A fitted model's guesses for materials that may not exist.

crystal; space group; system; theory; migration energy barrier [eV]
gallia; R-3c; Ga vacancy (V_Ga) diffusion, ion charge: 3, path: the easiest; ML-r2SCAN on a learned potential's paths; 1.66
Ca5Sb3F; I4/mcm; F vacancy (V_F) diffusion, ion charge: -1, path: the easiest; ML-HSE06 on a learned potential's paths; 2.13
Zn6InBi2Pd10; Cm; Zn migration by the vacancy mechanism, path: the easiest; ML-r2SCAN on a learned potential's paths; 0.84
Mg2CoSbO6; C2/m; O migration by the vacancy mechanism, charge: -2, path: the easiest; ML-r2SCAN+U on a learned potential's paths; 1.16
CdAlPO; R3m; Cd vacancy (V_Cd) diffusion, ion charge: 2, path: the easiest; ML-HSE06 on a learned potential's paths; 0.67
intermetallic Zn3Al; Fm-3m; Zn vacancy (V_Zn) diffusion, path: the easiest; ML-r2SCAN on a learned potential's paths; 0.29
titanium tungsten nitride (Ti3WN6); Pmmm; N interstitial migration, path: the easiest; ML-r2SCAN on a learned potential's paths; 1.13
MgTe; P63mc; Mg migration by the vacancy mechanism, charge: 2, path: the easiest; ML-r2SCAN+rVV10 on a learned potential's paths; 0.69
Ba2SnO4; Pbam; Ba migration by the vacancy mechanism, charge: 2, path: the easiest; ML-r2SCAN on a learned potential's paths; 0.57
strontium gallium sulfide (SrGa4S7); C2/c; Sr interstitial migration, ion charge: 2, path: the easiest; ML-HSE06 on a learned potential's paths; 0.93
TiTe7Se8O32; P1; Te interstitial migration, ion charge: 2, path: the easiest; ML-HSE06 on a learned potential's paths; 0.68
Sr2Sn; Fm-3m; Sn migration by the interstitial mechanism, path: the easiest; ML-HSE06 on a learned potential's paths; 0.87
Cu2MgSiSe4; I-42m; Cu interstitial migration, ion charge: 1, path: the easiest; ML-HSE06 on a learned potential's paths; 0.22
intermetallic Ru5Sc2; Ibam; Ru vacancy (V_Ru) diffusion, path: the easiest; ML-r2SCAN on a learned potential's paths; 1.55
TiGeRuO6; P42nm; O migration by the vacancy mechanism, charge: -2, path: the easiest; ML-r2SCAN on a learned potential's paths; 1.30
TaTi3N4; Pm-3m; N migration by the vacancy mechanism, path: the easiest; ML-r2SCAN on a learned potential's paths; 2.84
strontium lutetium oxide; Cmcm; O interstitial migration, ion charge: -2, path: the easiest; ML-r2SCAN on a learned potential's paths; 0.38
intermetallic KTl15Bi4; P4/mmm; Bi interstitial migration, path: the easiest; ML-r2SCAN+rVV10 on a learned potential's paths; 0.22
zirconium indium nitride (Zr2InN); P4/mmm; N vacancy (V_N) diffusion, path: the easiest; ML-r2SCAN on a learned potential's paths; 2.86
La2Se3; Fddd; La migration by the interstitial mechanism, charge: 3, path: the easiest; ML-r2SCAN+rVV10 on a learned potential's paths; 1.61
MnTi3V8O28; R-3; Ti migration by the interstitial mechanism, charge: 2, path: the easiest; ML-HSE06 on a learned potential's paths; 1.75
Sc6Zr2CN6; Fm-3m; N vacancy (V_N) diffusion, path: the easiest; ML-r2SCAN on a learned potential's paths; 4.20
MnSi2; P6422; Si migration by the vacancy mechanism, path: the easiest; ML-r2SCAN on a learned potential's paths; 0.49
silver iron tin sulfide (Ag2FeSnS4); I-42m; Ag vacancy (V_Ag) diffusion, ion charge: 1, path: the easiest; ML-HSE06 on a learned potential's paths; 0.49
copper lead sulfide (Cu2PbS3); Cmc21; Cu interstitial migration, ion charge: 1, path: the easiest; ML-HSE06 on a learned potential's paths; 0.20
magnesium cobalt carbide (Mg2Co6C); Fm-3m; C interstitial migration, path: the easiest; ML-r2SCAN on a learned potential's paths; 1.39
thulium beryllium oxide (Tm2BeO4); Pnma; O vacancy (V_O) diffusion, ion charge: -2, path: the easiest; ML-r2SCAN on a learned potential's paths; 0.75
strontium metavanadate; C2/m; Sr vacancy (Vac_Sr) diffusion, ion charge: 2, path: the easiest; ML-r2SCAN on a learned potential's paths; 1.29
GeSe2; Pa-3; Se migration by the vacancy mechanism, path: the easiest; ML-r2SCAN on a learned potential's paths; 0.59
Mn3CuP; Pm-3m; Cu migration by the interstitial mechanism, path: the easiest; ML-r2SCAN on a learned potential's paths; 0.38
intermetallic SrAu3Pd; P4/nmm; Au interstitial migration, path: the easiest; ML-r2SCAN on a learned potential's paths; 0.27
NiS2; Pa-3; S migration by the vacancy mechanism, path: the easiest; ML-r2SCAN on a learned potential's paths; 2.09